## SnC in R3m
ML-DD-r2SCANH results
DD-r²SCANH direct–fundamental gap difference E<sub>g</sub>,dir − E<sub>g</sub>: 0.326 eV

## TbVO<sub>4</sub> (terbium vanadate) in C2/c
ML-DD-r2SCANH results
remark: 4f levels left out
DD-r²SCANH direct–fundamental gap difference E<sub>g</sub>,dir − E<sub>g</sub>: 0.040 eV

## ZnAlF<sub>5</sub> in P-1
ML-DD-r2SCANH with spin-orbit coupling results
DD-r²SCANH direct–fundamental gap difference E<sub>g</sub>,dir − E<sub>g</sub>: 0.041 eV

## Zn3(AcO3)(PO4) in Pna21
ML-DD-r2SCANH with spin-orbit coupling results
DD-r²SCANH direct–fundamental gap difference E<sub>g</sub>,dir − E<sub>g</sub>: 0.046 eV

## Li<sub>6</sub>Y<sub>2</sub>Al<sub>2</sub>Zn<sub>2</sub>S<sub>9</sub> in Pbca
ML-DD-r2SCANH with spin-orbit coupling results
DD-r²SCANH direct–fundamental gap difference E<sub>g</sub>,dir − E<sub>g</sub>: 0.040 eV

## LiCl (lithium chloride) in P6<sub>3</sub>mc
ML-DD-r2SCANH with spin-orbit coupling results
DD-r²SCANH direct–fundamental gap difference E<sub>g</sub>,dir − E<sub>g</sub>: 0.003 eV

## CsCrP2SeS6 in P21
ML-DD-r2SCANH with spin-orbit coupling results
DD-r²SCANH direct–fundamental gap difference E<sub>g</sub>,dir − E<sub>g</sub>: 0.033 eV

## BaIn<sub>2</sub>SnP<sub>4</sub> in Pmn2<sub>1</sub>
ML-DD-r2SCANH with spin-orbit coupling results
DD-r²SCANH direct–fundamental gap difference E<sub>g</sub>,dir − E<sub>g</sub>: 0.003 eV

## SrPbZr<sub>2</sub>O<sub>6</sub> in P1
ML-DD-r2SCANH with spin-orbit coupling results
DD-r²SCANH direct–fundamental gap difference E<sub>g</sub>,dir − E<sub>g</sub>: 0.060 eV

## Mg<sub>4</sub>Te<sub>3</sub>Se in Pmm2
ML-DD-r2SCANH with spin-orbit coupling results
DD-r²SCANH direct–fundamental gap difference E<sub>g</sub>,dir − E<sub>g</sub>: 0.000 eV

## Li<sub>4</sub>Ca<sub>3</sub>Hf<sub>2</sub>N<sub>6</sub> in C2/c
ML-DD-r2SCANH results
DD-r²SCANH direct–fundamental gap difference E<sub>g</sub>,dir − E<sub>g</sub>: 0.126 eV

## KGdCl<sub>4</sub> in P-1
ML-DD-r2SCANH with spin-orbit coupling results
DD-r²SCANH direct–fundamental gap difference E<sub>g</sub>,dir − E<sub>g</sub>: 0.028 eV

## UVO<sub>3</sub>(SbO<sub>4</sub>)(SO<sub>4</sub>) in P-1
ML-DD-r2SCANH with spin-orbit coupling results
DD-r²SCANH direct–fundamental gap difference E<sub>g</sub>,dir − E<sub>g</sub>: 0.011 eV

## Na<sub>8</sub>Y<sub>3</sub>Bi<sub>21</sub>S<sub>40</sub> in Cmcm
ML-DD-r2SCANH with spin-orbit coupling results
DD-r²SCANH direct–fundamental gap difference E<sub>g</sub>,dir − E<sub>g</sub>: 0.043 eV

## La<sub>2</sub>GaP<sub>3</sub> in I4<sub>1</sub>/a
ML-DD-r2SCANH with spin-orbit coupling results
DD-r²SCANH direct–fundamental gap difference E<sub>g</sub>,dir − E<sub>g</sub>: 0.049 eV

## MgGaAsS in R3m
ML-DD-r2SCANH with spin-orbit coupling results
DD-r²SCANH direct–fundamental gap difference E<sub>g</sub>,dir − E<sub>g</sub>: 0.003 eV